Surrogate-model predictions

When Ca (001) on Ti-terminated Ti$_3$AlC$_2$ (0001) is calculated with ML-estimated r2SCAN+rVV10 (remark: this method has passed no lab check, and failed one on pairs that react), the separation work is 1.98 J m⁻².
When TiSi$_2$ (010) (Cmcm) grown on MgSb$_2$O$_6$ (001) is calculated with ML-estimated r2SCAN+rVV10 (remark: this method failed a lab check: work of separation), the ideal work of separation (W$_{sep}$) is 3.95 J m⁻².
When Pm-3m ScPt(110) on F-43m YPtSb(110) is calculated with ML-estimated r2SCAN+rVV10 (remark: this method failed a lab check: work of separation), the ideal work of separation (W$_{sep}$) is 2.3 J m⁻².
We ran ML-estimated r2SCAN+rVV10 on MnTe (10-10) grown on SrZn$_2$As$_2$ (10-11) and found that its ideal work of separation (W$_{sep}$) is 0.37 J m⁻².
When P63/m Nb3S4(10-10) on Pm-3m CsAu(110) is calculated with ML-estimated r2SCAN+rVV10 (remark: this method failed a lab check: work of separation), the ideal work of separation (W$_{sep}$) is 1.32 J m⁻².
When I4/mmm In(110) on Pm-3m Ni3Si(110) is calculated with ML-estimated r2SCAN+rVV10, the ideal work of separation (W$_{sep}$) is 3.2 J m⁻².
When Pd (111) on RhSi (001) is calculated with ML-estimated r2SCAN+rVV10 (remark: this method has passed no lab check, and failed one on pairs that react), the separation work is 3.63 J m⁻².
When TiRu (100) grown on GdNbO$_4$ (110) is calculated with ML-estimated r2SCAN+rVV10 (remark: this method failed a lab check: work of separation), the ideal work of separation (W$_{sep}$) is 2.35 J m⁻².
We ran ML-estimated r2SCAN+rVV10 on Fm-3m TaN(100) on P63/mmc Mg(0001) and found that its ideal work of separation (W$_{sep}$) is 1.45 J m⁻².
When Pm-3m ScRh3(100) on I4/mmm VNi3(001) is calculated with ML-estimated r2SCAN+rVV10, the ideal work of separation (W$_{sep}$) is 5.56 J m⁻².
We ran ML-estimated r2SCAN+rVV10 on Pd (111) on corundum-type Al$_2$O$_3$ (0001) (remark: this method failed a lab check: a work of adhesion's change between two substrates) and found that its separation work is 1.33 J m⁻².
We ran ML-estimated r2SCAN+rVV10 on Ga (010) on Ta$_2$B (101) (remark: this method has passed no lab check, and failed one on pairs that react) and found that its separation work is 3.77 J m⁻².